# Approximate values from a learned model for materials that may not exist

ML-DFT (PBEsol) predicts that a (112̄0) slab of IrLa₆ (P3m1) has a work function of 2.83 eV. ML-r2SCAN+rVV10 predicts that AlGeAs (R3m) has an isotropic average of the lattice thermal conductivity tensor at 300 K without isotopic disorder (phonon Boltzmann equation, r2SCAN meta-GGA) of 50 W/m-K. ML-r2SCAN+D3 predicts that glassy arsenic-antimony-tellurium-selenium (12 at.% As, 18 at.% Sb, 10 at.% Te and 60 at.% Se) (remark: a learned potential made the glass) has a predicted band gap excluding tail states of 1.23 eV. ML-r2SCAN+rVV10 with HSE06 band edges predicts that a film of cubic Ir(111) on tetragonal Ba₂OTe(001) (remark: this method failed a lab check) has an n-type Schottky barrier height of 0.45 eV. ML-DFT (r2SCAN) predicts that NbZr₂Sc₃N₆ (C2/m) has a plasma energy of 5.11 eV. ML-r2SCAN+rVV10 gives monolayer GaTe on NbS2 a work of adhesion W_adh for rigid separation of 0.29 J/m^2. ML-hybrid DFT (HSE06) gives a Se_As center in As₂S₃ (P2₁/c) (remark: further charges may be stable) a charge-state transition level (+1/0) referenced to the VBM of 1.35 eV. ML-DFT (r2SCAN) gives PtSn₁₈Ni₃Y₂ (P4/mmm) a plasma energy of 3.82 eV. ML-HSE06+SOC predicts that the InPSb (Sb content 31.25%)/In₀.₃₁₂₅Ga₀.₆₈₇₅As₀.₄₃₇₅Sb₀.₅₆₂₅ interface, strained to GaSb (001) (remark: this method failed a lab check) has a CBO (second layer − the first layer) of 0.02 eV. ML-DFT (r2SCAN) predicts that AgLa₃SiS₇ (P6₃) has a high-frequency dielectric constant of 6.53. ML-hybrid DFT (HSE06) predicts that Ga₃ScCo₂S₈ (P1) has a predicted Eg of 2.48 eV. ML-r2SCAN+rVV10 gives YO₂F₄ (P1̄) (remark: without LO-TO splitting) a top zone-centre optical mode of 1849 cm^-1. ML-r2SCAN+rVV10 gives SnGeAs₄N₈ (Pc) a modulus of elasticity in shear of 40.1 GPa. ML-DFT (r2SCAN) predicts that amorphous Si0.86Ta0.1Al0.04O2.03 (remark: a learned potential made the glass) has a static relative permittivity εr of 4.50. ML-DFT (r2SCAN) gives Li and Al on each other's sites in LiAlSe2 (I-42d) (charge: 0) a swap energy ΔE_swap for two nearby atoms of 1.65 eV. ML-DFT (r2SCAN) gives glassy Y₁₇.₉Sc₁₄.₇Si₄Sr₃.₂O₆₀.₂ (remark: a learned potential made the glass) a formation energy of -3.47 eV atom⁻¹. ML-DFT (r2SCAN) gives ZnCo₄ (I4/m) a bulk elastic modulus of 182 GPa. ML-DFT (r2SCAN) predicts that YN (Fm3̄m) has a high-frequency dielectric constant of 9.5. ML-r2SCAN+rVV10 predicts that C₁₈H₁₄CuN₈F₈Se₂ (P1̄) has a hole effective mass mh* of 14.4 m_e. ML-r2SCAN+rVV10 predicts that glassy iron-silicon-phosphorus-hydrogen (12 at.% Fe, 9 at.% Si, 73 at.% P and 6 at.% H, density 2.339 g/cm³) (remark: a learned potential made the glass) has a formation energy of -0.10 eV atom⁻¹. ML-r2SCAN with hybrid band edges predicts that a-Zr₀.₇Si₀.₃O₂ in contact with Si₃Ge (remark: a learned potential made the glass; this method failed a lab check) has a conduction band discontinuity (insulator relative to the semiconductor) of 1.71 eV. ML-r2SCAN+rVV10 predicts that UCoSe₅ (P2₁/m) has a heat of formation of -0.76 eV atom⁻¹. ML-r2SCAN+D3 gives glassy gallium-germanium-antimony-selenium (7 at.% Ga, 10 at.% Ge, 28 at.% Sb and 55 at.% Se) (remark: a learned potential made the glass) a formation energy of -0.22 eV atom⁻¹. ML-r2SCAN with HSE06 band edges predicts that the CdS(0001̄)/TaPd₃ interface (remark: this method failed a lab check) has an n-type Schottky barrier height of 0.50 eV. ML-DFT (r2SCAN) gives amorphous Si60Al27Y13 oxynitride with 33% N (remark: a learned potential made the glass) a formation energy of -2.40 eV atom⁻¹. ML-r2SCAN+rVV10 predicts that a film of TiN(001) on Pb-terminated tetragonal perovskite-structured PbTiO₃(100) (remark: this method failed a lab check) has a work of separation of 0.75 J/m^2. ML-DFT (r2SCAN) gives a (010) slab of Ta₁₂GaGd₃O₃₆ (Cm) an IP of 6.83 eV. ML-r2SCAN with HSE06 band edges gives interstitial Ba in BaCaSn (Pnma) (remark: further charges may be stable) a charge-state transition level (+1/0) referenced to the VBM of 0.56 eV. ML-RPBE gives the (100) surface of HfCr2B2 (Pc) a RPBE ΔE_ads(*C) of 0.95 eV. ML-r2SCAN+rVV10 predicts that Au4GeSe4 (I-42m) has a bulk elastic modulus of 34.8 GPa. ML-hybrid DFT (HSE06) predicts that the (100) surface of KBaVO4 (Pnma) (from the bulk band edges) has an IP of 6.00 eV. ML-r2SCAN with HSE06 band edges predicts that a F_S center in Ga₂CdDy₂S₇ (Pnma) (at the chemical potential limit most favorable to the defect) (remark: further charges may be stable) has a defect formation energy at mid-gap of 0.69 eV.